Machine-learning estimates, not calculations

## Pnma Pd3B(001) on Fm-3m K2S(110)
ML-estimated r2SCAN+rVV10 results
remark: this method failed a lab check: work of separation
work of separation: 1.18 J/m²

## B2 TmTl(111)/hexagonal Be(10-10) interface
ML-estimated r2SCAN+rVV10 results
work of separation: 2.24 J/m²

## tetragonal Nb3Si(100)/bcc Cs(110) interface
ML-estimated r2SCAN+rVV10 results
work of separation: 0.79 J/m²

## hexagonal Zr5Al3C(10-10)/hexagonal Zr(0001) interface
ML-estimated r2SCAN+rVV10 results
work of separation: 3.34 J/m²

## Pt3Sn(111)/LiYF4(112)
ML-estimated r2SCAN+rVV10 results
remark: this method failed a lab check: a work of adhesion's change between two substrates
work of separation: 0.45 J/m²

## cubic Laves phase ScNi2(100)/body-centered cubic Li(100) interface
ML-estimated r2SCAN+rVV10 results
work of separation: 2.18 J/m²

## cubic NdSe(100)/Co2Si-type Ni2Ge(100) interface
ML-estimated r2SCAN+rVV10 results
work of separation: 2 J/m²

## cubic SrPd2(100)/cubic Mo3Si(100) interface
ML-estimated r2SCAN+rVV10 results
work of separation: 2.93 J/m²